Estimated by a model fitted to DFT

film of YSi(010) [Cmcm] on La2O2Te(102) [I4/mmm] | ML-predicted r2SCAN+rVV10 (remark: this method failed a lab check: work of separation) | work of separation 1.2 J/m²
film of Ir(110) [Fm-3m] on BaWO4(112) [I4_1/a] | ML-predicted r2SCAN+rVV10 (remark: this method failed a lab check: work of separation) | work of separation 1.09 J/m²
film of V5Si3(110) [I4/mcm] on NbRu(110) [P4/mmm] | ML-predicted r2SCAN+rVV10 | work of separation 4.82 J/m²
film of V5Si3(101) [I4/mcm] on CrB4(001) [Pnnm] | ML-predicted r2SCAN+rVV10 | work of separation 4.91 J/m²
film of Hf(0001) [P6_3/mmc] on Hf2N2S(0001) [P-3m1] | ML-predicted r2SCAN+rVV10 (remark: this method failed a lab check: work of separation) | work of separation 3.21 J/m²
film of MoSe2(0001) [P6_3/mmc] on Na3P(0001) [P6_3/mmc] | ML-predicted r2SCAN+rVV10 | work of separation 0.42 J/m²
Fd-3m LaRu2(100) on Cmcm La3TaO7(100) | ML-predicted r2SCAN+rVV10 (remark: this method failed a lab check: work of separation) | work of separation 2.34 J/m²
film of SrAg5(0001) [P6/mmm] on TlBr(110) [Pm-3m] | ML-predicted r2SCAN+rVV10 (remark: this method failed a lab check: work of separation) | work of separation 0.79 J/m²
Ag(001)/N-terminated ε-TaN-structured TaN(11−21) | ML-predicted r2SCAN+rVV10 (remark: this method has passed no lab check, and failed one on pairs that react) | work of separation 1.68 J/m²
film of LaOF(001) [P4/nmm] on ZnSnAs2(100) [I-42d] | ML-predicted r2SCAN+rVV10 | work of separation 0.88 J/m²
Fm-3m Cu(100) on P63/mmc Ru(10-11) | ML-predicted r2SCAN+rVV10 | work of separation 4.22 J/m²
Pm-3m ScPt3(111) on Pm-3m NbIr3(110) | ML-predicted r2SCAN+rVV10 | work of separation 4.35 J/m²
film of NbN(10-12) [P-6m2] on Sn(100) [I4_1/amd] | ML-predicted r2SCAN+rVV10 | work of separation 2.86 J/m²
film of Cu(100) [Fm-3m] on NbGa3(001) [I4/mmm] | ML-predicted r2SCAN+rVV10 | work of separation 2.94 J/m²
Fm-3m YSe(100) on P42/mbc PdSe(001) | ML-predicted r2SCAN+rVV10 (remark: this method failed a lab check: work of separation) | work of separation 2.37 J/m²
film of PrH2(110) [Fm-3m] on Ir2Si(001) [Pnma] | ML-predicted r2SCAN+rVV10 | work of separation 3.2 J/m²
Y(0001)/anatase-structured TiO2(001) | ML-predicted r2SCAN+rVV10 (remark: this method failed a lab check: a work of adhesion's change between two substrates) | work of separation 2.84 J/m²
film of ZrH2(101) [I4/mmm] on ZrIr3(100) [Pm-3m] | ML-predicted r2SCAN+rVV10 | work of separation 4.03 J/m²
Hf(0001) on PbWO4(101) (scheelite structure) | ML-predicted r2SCAN+rVV10 (remark: this method failed a lab check: a work of adhesion's change between two substrates) | work of separation 1.74 J/m²
film of Co2AlSi2(11-20) [P-3m1] on Mo2GaC(10-12) [P6_3/mmc] | ML-predicted r2SCAN+rVV10 | work of separation 2.78 J/m²
film of CoGe2(110) [Cmce] on Cs2GeF6(111) [Fm-3m] | ML-predicted r2SCAN+rVV10 (remark: this method failed a lab check: work of separation) | work of separation 0.4 J/m²
film of Ge2Sb2Te5(0001) [P-3m1] on Na3As(0001) [P6_3/mmc] | ML-predicted r2SCAN+rVV10 | work of separation 0.48 J/m²
film of Co(111) [Fm-3m] on HfO2(101) [P4_2/nmc] | ML-predicted r2SCAN+rVV10 (remark: this method failed a lab check: work of separation) | work of separation 1.42 J/m²
film of Ti3B4(001) [Immm] on RbN3(101) [I4/mcm] | ML-predicted r2SCAN+rVV10 (remark: this method failed a lab check: work of separation) | work of separation 0.59 J/m²
film of NdPt2(110) [Fd-3m] on BiTaO4(010) [Pnna] | ML-predicted r2SCAN+rVV10 (remark: this method failed a lab check: work of separation) | work of separation 2.1 J/m²
film of TaB2(0001) [P6/mmm] on Co2B(101) [I4/mcm] | ML-predicted r2SCAN+rVV10 | work of separation 5.31 J/m²
film of PtCoO2(01-12) [R-3m] on FeAl6(100) [Cmcm] | ML-predicted r2SCAN+rVV10 | work of separation 2.89 J/m²
film of CuSbS2(001) [Pnma] on SnO(001) [P4/nmm] | ML-predicted r2SCAN+rVV10 | work of separation 0.38 J/m²
film of CrB4(101) [Pnnm] on Pd3Te2(010) [Cmcm] | ML-predicted r2SCAN+rVV10 | work of separation 2.38 J/m²
Tl(0001)/brookite-structured TiO2(110) | ML-predicted r2SCAN+rVV10 (remark: this method failed a lab check: a work of adhesion's change between two substrates) | work of separation 0.64 J/m²
film of Pt2Te3(0001) [R-3m] on RuAl2(001) [Fddd] | ML-predicted r2SCAN+rVV10 (remark: this method failed a lab check: work of separation) | work of separation 1.11 J/m²
I4/mmm Ca4P2O(001) on Fm-3m CdO(100) | ML-predicted r2SCAN+rVV10 | work of separation 1.18 J/m²